Machine-learning estimates, not calculations

Within ML-predicted HSE06, a nearest-neighbor pair of interstitial fluorine and sodium in place of one hafnium atom in monoclinic HfO2 [P21/c] (remark: shallow levels aren't counted) is found to have a transition level above valence band (-2/-4) of 2.45 eV. The O-on-Si substitution adjacent to one Cr atom in an interstitial position in Si-I was studied in ML-estimated HSE06 (remark: shallow levels aren't counted), where its location of ε(+1/0) above the valence band edge equals 0.33 eV. Within estimated HSE06, substitutional Cu on the Cd site adjacent to the Ag_Cd substitutional defect in zinc-blende CdTe (remark: shallow levels aren't counted) is found to have a thermodynamic charge transition level (-1/-2) from the valence band of 0.6 eV. Cu at an interstitial site next to the H interstitial in quartz (SiO2) [P3221] was studied in estimated HSE06 (remark: shallow levels aren't counted), where its ε(0/-2) − E_V equals 7.19 eV. A nearest-neighbor pair of a V_C vacancy and substitutional B on the C sublattice in diamond (C) was studied in surrogate HSE06 (remark: shallow levels aren't counted), where its transition level above valence band (0/-1) equals 1.56 eV. Within ML-HSE06, the Ti-on-Al substitution adjacent to the Sn-on-Al substitution in sapphire (Al2O3) (remark: shallow levels aren't counted) is found to have a ε(+1/0) referenced to the valence band edge of 5.48 eV. Within ML-HSE06, W at an In site paired with a Be_i interstitial in InGaZnO4 [P2/m] (an ordered alloy) (remark: shallow levels aren't counted) is found to have a ε(+4/+3) − E_V of 2.01 eV. Within ML-HSE06, P substituting for Al and an extra Li atom between lattice sites side by side in wurtzite AlN [P63mc] (remark: shallow levels aren't counted) is found to have a transition level above valence band (+3/+1) of 3.05 eV. A nearest-neighbor pair of sodium in place of one zirconium atom and aluminum substituting for zirconium in monoclinic ZrO2 was studied in ML-predicted HSE06 (remark: shallow levels aren't counted), where its 0/-1 thermodynamic level (from VBM) equals 0.75 eV. A missing Zn atom beside a Hf_Zn substitution in zinc-blende ZnSe was studied in ML-HSE06 (remark: shallow levels aren't counted), where its ε(+1/0) referenced to the valence band edge equals 0.11 eV. A single C interstitial in the first coordination shell of interstitial F in wurtzite GaN was studied in estimated HSE06 (remark: shallow levels aren't counted), where its +1/0 level, VBM-referenced equals 1.88 eV. Se on the As sublattice with F occupying one As site as its nearest neighbour in zinc-blende GaAs [F-43m] was studied in ML-HSE06 (remark: shallow levels aren't counted), where its thermodynamic +3/+1 level above the valence band equals 0.33 eV. A nearest-neighbor pair of Nb replacing a Si atom and Lu in place of one Si atom in ZrSiO4 [I41/amd] was studied in ML-estimated HSE06 (remark: shallow levels aren't counted), where its thermodynamic -1/-2 level above the valence band equals 5.76 eV. Within ML-HSE06, a complex of a single W atom replacing Ga and an interstitial Cu atom at nearest-neighbour separation in β-Ga2O3 (remark: shallow levels aren't counted) is found to have a location of ε(+4/+3) above the valence band edge of 1.43 eV. Within ML-estimated HSE06, the 1NN complex of C at a site normally held by O with the B-on-Zr substitution in Hf0.5Zr0.5O2 in hafnia's polar orthorhombic form, with Hf and Zr in alternate (001) planes (remark: shallow levels aren't counted) is found to have a transition level above valence band (+1/-3) of 3.69 eV. Within estimated HSE06, a single Se atom replacing O as a nearest neighbour of a single Ge atom replacing In in bixbyite In2O3 (remark: shallow levels aren't counted) is found to have a (+7/+5) level measured from the valence band maximum of 0.24 eV.